Tl(0001)/monolayer BiOBr
functional: ML-r2SCAN+rVV10 with HSE06 band edges
remark: this method failed a lab check
n-type Schottky barrier height: -0.52 eV

a-HfO2-ZrO2-Al2O3-SiO2 (molar ratio 58.1:21.5:7.5:12.9)
functional: ML-r2SCAN
remark: a learned potential made the glass
static relative permittivity εr: 16.3

interface of Ga0.25Al0.75As with In0.625Al0.375As0.375P0.625, (001) orientation, at the in-plane lattice constant of InP
functional: ML-HSE06+SOC
remark: this method failed a lab check
conduction band discontinuity ΔEc (positive if higher in In0.625Al0.375As0.375P0.625): -0.09 eV

ScNi3 in R-3m, (0001) surface
functional: ML-r2SCAN
surface energy per unit area: 2.07 J/m2